Estimated by a model fitted to DFT

## cubic Cu(111) covered by hexagonal Ti5Si3(10-10)
ML-r²SCAN+rVV10 results
work of separation: 3.6 J/m²

## Cmc21 Ag5SbS4(010) on I4/mmm Bi2O2Se(103)
ML-r²SCAN+rVV10 results
work of separation: 0.57 J/m²

## rhombohedral NiS(02-21) covered by hexagonal Zn(0001)
ML-r²SCAN+rVV10 results
work of separation: 1.24 J/m²

## Al(001) deposited on Y2Si2O7(111)
ML-r²SCAN+rVV10 results
remark: this method failed a lab check: a work of adhesion's change between two substrates
work of separation: 0.9 J/m²